Machine-learning estimates, not calculations

crystal & theory & remark & work of separation [J/m²] \\
\hline
PtIn2(111) deposited on Ga2AsP(100) [zincblende (110)] & ML-estimated r2SCAN+rVV10 & this method failed a lab check: work of separation & 1.02 \\
Pt2Si(112) deposited on SnO2(110) & ML-estimated r2SCAN+rVV10 & this method failed a lab check: work of separation & 1.54 \\
Pnma GeSe(001) on P4/nmm CaHCl(001) & ML-estimated r2SCAN+rVV10 & - & 0.25 \\
Li(110) deposited on Mg2Ge(110) & ML-estimated r2SCAN+rVV10 & this method failed a lab check: work of separation & 1.24 \\